Neural-network predictions for known or invented materials (not simulated directly)

1. SnPdGa6 (P4/mmm): ML-r²SCAN (remark: without LO-TO splitting) highest Γ-point phonon frequency 212 1/cm
2. monoclinic silver sulfocyanide: ML-r²SCAN (remark: without LO-TO splitting) highest Γ-point phonon frequency 2177 1/cm
3. Fr2SnP2 (Ibam): ML-HSEsol (remark: without LO-TO splitting) highest Γ-point phonon frequency 335 1/cm
4. As2Ba6Ca3Sn3 (I-4m2): ML-r²SCAN (remark: without LO-TO splitting) highest Γ-point phonon frequency 192 1/cm
5. Ca7Ni12MoO32 (P1): ML-r2SCAN+U (remark: without LO-TO splitting) highest Γ-point phonon frequency 731 1/cm
6. Ba2AlGeP (P21/m): ML-r2SCAN+rVV10 (remark: without LO-TO splitting) highest Γ-point phonon frequency 442 1/cm
7. BaPS4Tl (I-4): ML-r2SCAN+rVV10 (remark: without LO-TO splitting) highest Γ-point phonon frequency 534 1/cm
8. MnO4Se2TiY2 (P21/c): ML-r²SCAN (remark: without LO-TO splitting) highest Γ-point phonon frequency 656 1/cm